Values estimated by a neural network for possibly hypothetical materials (not calculations)

ML-r2SCAN+U predicts that Zn2CrSbO6 (P21/c) (at 300 K) has a median vg (heat carriers) of 3.51 km/s. ML-r2SCAN gives SnIn2Ba3O7 (P3_112) (300 K) a median vg (heat carriers) of 2.14 km/s. ML-r2SCAN+rVV10 gives PbF4 (lead tetrafluoride) (I4/mmm) (300 K) a median vg (heat carriers) of 2.29 km/s. ML-r2SCAN predicts that Y7AlSe4O8 (P-3m1) (at 300 K) has a median vg (heat carriers) of 2.77 km/s. ML-r2SCAN+U predicts that Na3MnGa3O8 (R-3m) (at 300 K) has a median vg (heat carriers) of 3.98 km/s. ML-r2SCAN predicts that Ho2Nd6Ba3O15 (I4/mmm) (300 K) has a median vg (heat carriers) of 2.38 km/s. ML-r2SCAN gives Na4CrP4PdO14 (R3) (300 K) a median vg (heat carriers) of 2.80 km/s. ML-r2SCAN+rVV10 gives Cu3In2TaTe7 (C2/m) (300 K) a median vg (heat carriers) of 1.54 km/s. ML-r2SCAN+U gives CdMnO2 (C2/m) (at 300 K) a median vg (heat carriers) of 2.83 km/s. ML-r2SCAN+U gives CsMn2Pb2O7Cl (Pma2) (at 300 K) a median vg (heat carriers) of 1.89 km/s. ML-r2SCAN predicts that TaScMg2O6 (R3) (300 K) has a median vg (heat carriers) of 3.73 km/s. ML-r2SCAN+rVV10 predicts that ordered W0.5Mo0.5Se0.5S1.5 (P3m1) (300 K) has a median vg (heat carriers) of 3.10 km/s.